Learned estimates of DFT results for possibly hypothetical materials:

ML-r²SCAN with HSE06's shift run on melt-quenched amorphous Si₁₁Sb₂₂Se₆₇ (at.%) (remark: a learned potential made the glass; this method failed a lab check) finished: estimated optical gap E_opt from Tauc extrapolation = 1.6 eV
ML-r²SCAN with HSE06's shift run on melt-quenched amorphous Si₂₂Sb₅Te₇S₆₆ (at.%) (remark: a learned potential made the glass; this method failed a lab check) finished: estimated optical gap E_opt from Tauc extrapolation = 1.9 eV
ML-r²SCAN with HSE06's shift run on a-Bi₄₀Ta₃₅As₃Sb₂₂ (at.%) (remark: a learned potential made the glass; this method failed a lab check) finished: estimated optical gap E_opt from Tauc extrapolation = 1.4 eV
ML-r²SCAN with HSE06's shift run on melt-quenched amorphous (Ta₂O₅)₀.₃₈₉(CaO)₀.₆₁₁ (remark: a learned potential made the glass; this method failed a lab check) finished: estimated optical gap E_opt from Tauc extrapolation = 5.1 eV
ML-r²SCAN with HSE06's shift run on melt-quenched amorphous Ge₁₁Si₂₂Te₂₉S₃₈ (at.%) (remark: a learned potential made the glass; this method failed a lab check) finished: estimated optical gap E_opt from Tauc extrapolation = 1.2 eV
ML-r²SCAN with HSE06's shift run on melt-quenched amorphous (ZrO₂)₀.₅₄(WO₃)₀.₄₆ (remark: a learned potential made the glass; this method failed a lab check) finished: estimated optical gap E_opt from Tauc extrapolation = 4.2 eV
ML-r²SCAN with HSE06's shift run on amorphous Al42Hf39Mg19 oxynitride with 5% N (remark: a learned potential made the glass; this method failed a lab check) finished: estimated optical gap E_opt from Tauc extrapolation = 5.1 eV
ML-r²SCAN with HSE06's shift run on amorphous Ga33As27Y25Zn15 oxide (remark: a learned potential made the glass; this method failed a lab check) finished: estimated optical gap E_opt from Tauc extrapolation = 4.1 eV
ML-r²SCAN with HSE06's shift run on melt-quenched amorphous Ti₂₂As₂₉Se₄₉ (at.%) (remark: a learned potential made the glass; this method failed a lab check) finished: estimated optical gap E_opt from Tauc extrapolation = 1.5 eV
ML-r²SCAN with HSE06's shift run on melt-quenched amorphous Si₀.₅₆B₀.₃₅La₀.₀₉O₀.₆₃N₀.₇₇ (remark: a learned potential made the glass; this method failed a lab check) finished: estimated optical gap E_opt from Tauc extrapolation = 4.8 eV
ML-r²SCAN with HSE06's shift run on amorphous Si75Al16Zr9 oxynitride with 20% N (remark: a learned potential made the glass; this method failed a lab check) finished: estimated optical gap E_opt from Tauc extrapolation = 4.7 eV
ML-r²SCAN with HSE06's shift run on amorphous Ge80Al20 oxynitride with 47% N (remark: a learned potential made the glass; this method failed a lab check) finished: estimated optical gap E_opt from Tauc extrapolation = 3.5 eV
ML-r²SCAN with HSE06's shift run on melt-quenched amorphous HfO₂–SiO₂–ZrO₂–TeO₂ (70 mol% HfO₂, 11 mol% SiO₂, 12 mol% ZrO₂, 7 mol% TeO₂) (remark: a learned potential made the glass; this method failed a lab check) finished: estimated optical gap E_opt from Tauc extrapolation = 4.8 eV
ML-r²SCAN with HSE06's shift run on amorphous Ti44Sb9Sn10Te37 (remark: a learned potential made the glass; this method failed a lab check) finished: estimated optical gap E_opt from Tauc extrapolation = 1.6 eV
ML-r²SCAN with HSE06's shift run on melt-quenched amorphous Lu₀.₅₁Hf₀.₄Si₀.₀₉O₀.₇N₀.₇ (remark: a learned potential made the glass; this method failed a lab check) finished: estimated optical gap E_opt from Tauc extrapolation = 3.4 eV
ML-r²SCAN with HSE06's shift run on melt-quenched amorphous (Ta₂O₅)₀.₃₇(MgO)₀.₆₃ (remark: a learned potential made the glass; this method failed a lab check) finished: estimated optical gap E_opt from Tauc extrapolation = 4.9 eV
ML-r²SCAN with HSE06's shift run on melt-quenched amorphous Ga₁₅As₄₀Te₂₉Se₁₆ (at.%) (remark: a learned potential made the glass; this method failed a lab check) finished: estimated optical gap E_opt from Tauc extrapolation = 0.9 eV
ML-r²SCAN with HSE06's shift run on melt-quenched amorphous (La₂O₃)₀.₃₀₇(SiO₂)₀.₆₀₁(ZnO)₀.₀₉₂ (remark: a learned potential made the glass; this method failed a lab check) finished: estimated optical gap E_opt from Tauc extrapolation = 6.1 eV
ML-r²SCAN with HSE06's shift run on melt-quenched amorphous HfO₂–SiO₂ (86 mol% HfO₂, 14 mol% SiO₂) (remark: a learned potential made the glass; this method failed a lab check) finished: estimated optical gap E_opt from Tauc extrapolation = 5.6 eV
ML-r²SCAN with HSE06's shift run on melt-quenched amorphous Si₀.₆₈Ca₀.₃₂O₀.₆₇N₀.₆₇ (remark: a learned potential made the glass; this method failed a lab check) finished: estimated optical gap E_opt from Tauc extrapolation = 5.0 eV
ML-r²SCAN with HSE06's shift run on amorphous Ge15As8Se72S5 (remark: a learned potential made the glass; this method failed a lab check) finished: estimated optical gap E_opt from Tauc extrapolation = 1.7 eV
ML-r²SCAN with HSE06's shift run on amorphous Hf74Zr26 oxynitride with 44% N (remark: a learned potential made the glass; this method failed a lab check) finished: estimated optical gap E_opt from Tauc extrapolation = 3.2 eV
ML-r²SCAN with HSE06's shift run on amorphous Y55La45 oxide (remark: a learned potential made the glass; this method failed a lab check) finished: estimated optical gap E_opt from Tauc extrapolation = 5.1 eV
ML-r²SCAN with HSE06's shift run on amorphous Ta43Y34Hf23 oxide (remark: a learned potential made the glass; this method failed a lab check) finished: estimated optical gap E_opt from Tauc extrapolation = 5.0 eV
ML-r²SCAN with HSE06's shift run on amorphous Ge37Sb3Se17Te43 (remark: a learned potential made the glass; this method failed a lab check) finished: estimated optical gap E_opt from Tauc extrapolation = 0.6 eV
ML-r²SCAN with HSE06's shift run on amorphous Cu64Al36 oxynitride with 35% N (remark: a learned potential made the glass; this method failed a lab check) finished: estimated optical gap E_opt from Tauc extrapolation = 3.1 eV
ML-r²SCAN with HSE06's shift run on melt-quenched amorphous (HfO₂)₀.₆₈₂(Y₂O₃)₀.₁₁₇(TiO₂)₀.₂₀₁ (remark: a learned potential made the glass; this method failed a lab check) finished: estimated optical gap E_opt from Tauc extrapolation = 4.4 eV
ML-r²SCAN with HSE06's shift run on amorphous Ge11Se82S7 (remark: a learned potential made the glass; this method failed a lab check) finished: estimated optical gap E_opt from Tauc extrapolation = 1.6 eV
ML-r²SCAN with HSE06's shift run on amorphous Si37Ni34Ta29 oxide (remark: a learned potential made the glass; this method failed a lab check) finished: estimated optical gap E_opt from Tauc extrapolation = 4.9 eV
ML-r²SCAN with HSE06's shift run on melt-quenched amorphous (SiO₂)₀.₇₅₉(La₂O₃)₀.₁₄₉(MgO)₀.₀₉₂ (remark: a learned potential made the glass; this method failed a lab check) finished: estimated optical gap E_opt from Tauc extrapolation = 6.6 eV
ML-r²SCAN with HSE06's shift run on melt-quenched amorphous As₂₃Sb₇₁Te₆ (at.%) (remark: a learned potential made the glass; this method failed a lab check) finished: estimated optical gap E_opt from Tauc extrapolation = 0.3 eV
ML-r²SCAN with HSE06's shift run on melt-quenched amorphous (Al₂O₃)₀.₄₅₁(GeO₂)₀.₄₉₆(Ta₂O₅)₀.₀₅₃ (remark: a learned potential made the glass; this method failed a lab check) finished: estimated optical gap E_opt from Tauc extrapolation = 4.9 eV